Surrogate-model predictions for possibly hypothetical materials.

With ML-r²SCAN, we obtain for rhombohedral Sc4Ag2CuAl (R-3m) a Debye characteristic temperature of 321 K.